# Surrogate-model predictions for materials that may not exist (not simulated directly)

Nb3Lu on amorphous ZrO2 with 7 O/nm² between them / ML-r²SCAN (remark: a learned potential made the glass) / ideal work of separation with unrelaxed surfaces 3.72 J m⁻²